Estimates for ideal, clean interfaces

Formula  Method  Remark  Ideal work of separation [J/m²]
CsCl-type TmTl (100)/cubic Xe (111) junction  ML-r²SCAN+rVV10  this method failed a lab check: work of separation  0.5
orthorhombic BaCO₃ (100)/hexagonal LiO (0001) junction  ML-r²SCAN+rVV10  -  0.6
cubic LaZn (110)/tetragonal Ti₅Te₄ (100) junction  ML-r²SCAN+rVV10  -  1
R-3m Ba3Nb2O8(01-12) on C2221 BaNb2O6(001)  ML-r²SCAN+rVV10  -  1.7
cubic Ca (111)/C40 NbGe₂ (10-10) junction  ML-r²SCAN+rVV10  -  2.3
trigonal Ti₆O (0001)/hexagonal Co (0001) junction  ML-r²SCAN+rVV10  -  5.2
tetragonal Cu₂HgGeS₄ (110)/cubic GaP (110) junction  ML-r²SCAN+rVV10  -  0.9
cubic ZrRu (100)/rhombohedral Ni₃Se₂ (10-11) junction  ML-r²SCAN+rVV10  -  3.1
cubic LaH₂ (110)/tetragonal SrWO₄ (001) junction  ML-r²SCAN+rVV10  this method failed a lab check: work of separation  1
CsCl-type YbIn (111)/cubic TaC (100) junction  ML-r²SCAN+rVV10  -  1.8
hexagonal MnAs (10-10)/fcc Ag (100) junction  ML-r²SCAN+rVV10  -  1.5
γ′-Cu₃Al (001)/L10 NbIr (101) junction  ML-r²SCAN+rVV10  -  3.8
cubic LaPd₃ (110)/perovskite LaLuO₃ (100) junction  ML-r²SCAN+rVV10  this method failed a lab check: work of separation  2
TaN (10-11) [P-6m2]/antiperovskite Ti₃InN (100) junction  ML-r²SCAN+rVV10  -  3.8
scheelite-type CaZnF₄ (001)/spinel MgSc₂S₄ (100) junction  ML-r²SCAN+rVV10  -  1.3
rhombohedral Bi₃Se₄ (0001)/hexagonal YCu₅ (0001) junction  ML-r²SCAN+rVV10  -  2